# Machine-learning estimates for known or invented materials (not first-principles results)

When SnPRu6 in I-4 is calculated with ML-r2SCAN, the Poisson's coefficient ν is 0.328.
We ran ML-r2SCAN+rVV10 on O3NbTe2Se2 in Cmm2 and found that its Poisson's coefficient ν is 0.291.
We ran ML-r2SCAN on PdIrP2 in P2_1/m and found that its Poisson's coefficient ν is 0.334.
When Tb3Ag2Pb in P4/mmm is calculated with ML-r2SCAN, the Poisson's coefficient ν is 0.337.
When Mg2Zn3PtPd in P6_3/mmc is calculated with ML-r2SCAN, the Poisson's coefficient ν is 0.340.
When LiEuTaS4 in I41/acd is calculated with ML-r2SCAN, the Poisson's coefficient ν is 0.296.
When Mn10H14Br2ClAs in P-1 is calculated with ML-r2SCAN+rVV10, the Poisson's coefficient ν is 0.298.
We ran ML-r2SCAN on InSi2Bi2Au8 in Immm and found that its Poisson's coefficient ν is 0.411.